Estimated by a model fitted to DFT

formula  method  remark  work of separation [J/m²]
orthorhombic Nb2B3(010) on top of orthorhombic SrZnO2(101)  ML-r2SCAN+rVV10  this method failed a lab check: work of separation  2.58
Pm-3m BaMoO3(100) on Fm-3m CaSe(100)  ML-r2SCAN+rVV10  this method failed a lab check: work of separation  1.73
trigonal SiTe2(0001) on top of C15 ScNi2(100)  ML-r2SCAN+rVV10  -  2.93
La(001) on NbN(110) (rock salt structure)  ML-r2SCAN+rVV10  this method has passed no lab check, and failed one on pairs that react  3.08
TiSi2(111) [Fddd] on top of rhombohedral ZnCO3(10-14)  ML-r2SCAN+rVV10  this method failed a lab check: work of separation  0.41
TiAl(101) on Mo2B(101)  ML-r2SCAN+rVV10  this method has passed no lab check, and failed one on pairs that react  4.1
Fd-3m ZrMo2(100) on P-62m TaN(10-11)  ML-r2SCAN+rVV10  -  4.25
hexagonal MgB2(10-10) on top of orthorhombic CoB(001)  ML-r2SCAN+rVV10  -  4.91
monoclinic CuAl(001) on top of orthorhombic MoO3(100)  ML-r2SCAN+rVV10  this method failed a lab check: work of separation  1.8
L12 Ni3Si(111) on top of hexagonal Ta4AlC3(0001)  ML-r2SCAN+rVV10  -  5
cubic Cu3TaSe4(110) on top of β-ZrMo2O8(001)  ML-r2SCAN+rVV10  -  0.48
monoclinic HfZrO4(001) [ferroelectric hafnia (100)] on top of HfO2(001) [Pbca]  ML-r2SCAN+rVV10  -  3.92
fcc Pt(110) on top of cubic TaIr3(110)  ML-r2SCAN+rVV10  -  6.9
fcc Cu(111) on top of C40 NbGe2(10-10)  ML-r2SCAN+rVV10  -  2.61
rock-salt InTe(100) on top of fcc Pt(100)  ML-r2SCAN+rVV10  -  2.45
hexagonal WC(11-20) on top of C15 MgCu2(111)  ML-r2SCAN+rVV10  -  3.49